Rough figures, taken from calculations and perturbed at random.

The short answer is that the approximate r2SCAN ΔG_seg at grain boundaries for C in Ir at 900 K is -1.31 eV.
The value we adopt for the approximate r2SCAN ΔG_seg at grain boundaries of Pb solute in Au at 650 K is about -0.6 eV.
As for W-doped hcp-Co at 400 K, the ΔG_seg at grain boundaries with approximate r2SCAN comes out at about 0.1 eV.
[approximate r2SCAN] The ΔG_seg at grain boundaries for F in Ta at 750 K is about -1.11 eV.
For Cd solute in Ag at 550 K, the ΔG_seg at grain boundaries expected from approximate r2SCAN is -0.09 eV.
Based on approximate r2SCAN, the ΔG_seg at grain boundaries for Zr in hcp Co at 400 K is estimated at about -0.6 eV.
Property: ΔG_seg at grain boundaries; system: F solute in Ni at 700 K; approximate r2SCAN value: -1.29 eV.
In this work, the ΔG_seg at grain boundaries for N in Co at 750 K at the approximate r2SCAN level is about -0.72 eV.
Estimated ΔG_seg at grain boundaries for W in Ti at 650 K (approximate r2SCAN): about -0.4 eV.
As for Tl in hcp Co at 400 K, the ΔG_seg at grain boundaries with approximate r2SCAN comes out at about -0.49 eV.
Estimated ΔG_seg at grain boundaries for Au solute in Ru at 900 K (approximate r2SCAN): -0.60 eV.
We report the approximate r2SCAN ΔG_seg at grain boundaries for O solute in Cu at 600 K as -0.86 eV.
For a system consisting of Zn solute in Ir at 900 K, the approximate r2SCAN ΔG_seg at grain boundaries is about -0.2 eV.
We consider Na-doped hcp-Co at 600 K, for which the approximate r2SCAN ΔG_seg at grain boundaries is -0.66 eV.
